All values below are estimates from a machine-learned model of what the named method would give, not calculations or measurements. Some random noise has been added.

ML-predicted DFT (r2SCAN) puts the segregation energy per atom (most stable interface position minus a position inside the semiconductor) for an interface between CuAl (relaxed from COD 9017528) and Si(001) containing an interstitial Mo atom (remark: an idealized interface) at -2.6 eV.
ML-predicted DFT (r2SCAN) predicts the best-site segregation energy for amorphous SixGe1−xO2 (x = 0.7) on Si(001) with N at an interstitial site at the interface (remark: an idealized interface; a learned potential made the glass) to be -3.96 eV.
The segregation energy that ML-predicted DFT (r2SCAN) assigns to Al occupying one Si site at the interface of Sc5Si3 on Si(111) (remark: an idealized interface) is about -1.34 eV.
Estimated minimum segregation energy (interface minus semiconductor interior, at the most favourable site) for one Nb atom in an interstitial position at the plane of contact between Rh2Sb and Si(110) (remark: an idealized interface) (ML-predicted DFT (r2SCAN)): -2.7 eV.
Our ML-predicted DFT (r2SCAN) estimate of the bulk-to-interface segregation energy for one Mo atom in an interstitial position at the interface that Ge(110) forms with EuSi2 (remark: an idealized interface) is -4.6 eV.
With the ML-predicted DFT (r2SCAN) functional, the bulk-to-interface transfer energy (dopant energy at the best interface site minus that in the semiconductor) for the Ga_Si substitutional defect at the Ti2In5/Si(001) interface (remark: an idealized interface) works out to about -1.01 eV.
Checked the ML-predicted DFT (r2SCAN) interface segregation energy (referenced to the dopant inside the semiconductor, negative if the best interface site attracts it) for one C atom in place of a host Ge atom located at the Ge(110)/Ag boundary (remark: an idealized interface) and got 0.3 eV.
ML-predicted DFT (r2SCAN) interfacial segregation energy (energy at the preferred interface site, taking the semiconductor interior as zero) for an interface between Sc (hcp) and SiGe(001) containing the Pd_i defect (remark: an idealized interface): about -1.54 eV.
Going by ML-predicted DFT (r2SCAN), the best-site segregation energy (interface minus semiconductor interior) for Mg on a host lattice site at an interface site in the Yb/Si(110) stack (remark: an idealized interface) should be -3.16 eV.
We report the ML-predicted DFT (r2SCAN) segregation energy per atom (most stable interface position minus a position inside the semiconductor) for B at a site normally held by Ge sitting between the Lu5Si3 film and the Ge(001) surface (remark: an idealized interface) as about -0.5 eV.
The ML-predicted DFT (r2SCAN) prediction for the segregation energy of an extra B atom between lattice sites at the interface of Tm on SiGe(110) (remark: an idealized interface) is -2.38 eV.
The ML-predicted DFT (r2SCAN) prediction for the segregation energy per dopant atom of Ti2Ga3 on Si(001) with the Al interstitial at the interface (remark: an idealized interface) is -2.68 eV.
The predicted dopant segregation energy (best interface site relative to the semiconductor interior, negative if the interface is preferred) for Se on a host lattice site at the interface between ZrIr3 and Si(111) (remark: an idealized interface), using ML-predicted DFT (r2SCAN), is -2.00 eV.
ML-predicted DFT (r2SCAN) segregation energy (dopant energy at the best interface site minus that inside the semiconductor) for substitutional Se on the Si site at the plane of contact between Hf2Cu and Si(110) (remark: an idealized interface): -1.9 eV.
The ML-predicted DFT (r2SCAN) result for the segregation energy (energy change on moving the dopant from inside the semiconductor to its most stable interface site) of a substitutional Ga atom placed at the Nb3Sn (relaxed from COD 1523423)-on-Si(001) interface (remark: an idealized interface) is -1.1 eV.
The ML-predicted DFT (r2SCAN) value of the interface segregation energy (lowest-energy interface site minus semiconductor bulk site) for the Pd2Ge (Fe2P type)/SiGe(001) heterointerface hosting N at an interstitial site (remark: an idealized interface) is about -1.92 eV.
We consider one Mn atom in an interstitial position in the interfacial region of ZrSi2/SiGe(110) (remark: an idealized interface), for which the ML-predicted DFT (r2SCAN) dopant segregation energy (positive if the dopant prefers the semiconductor interior to every interface site) is about -2.03 eV.
